ML-r2SCAN+rVV10 shifted to the HSE06 gap predicts that RaNa7Mn8Bi7S23 [Pmm2] has a n at 589 nm of 3.08.
ML-r2SCAN+U shifted to the HSE06 gap predicts that MnLa2FeO6 [P-1] has a n at 589 nm of 2.57.
ML-r2SCAN shifted to the HSE06 gap with spin–orbit coupling predicts that Sr3(TeO3)2I2 [C2/c] has a n at 589 nm of 1.99.
ML-r2SCAN+rVV10 shifted to the HSE06 gap gives SrSeBr [C2/m] a n at 589 nm of 2.08.